Estimated by a model fitted to DFT

We ran estimated HSE06 on the As_O-P_Hf complex in monoclinic HfO2 (P21/c) (remark: shallow levels aren't counted) and found that its thermodynamic 0/-2 level above the valence band is 4.48 eV.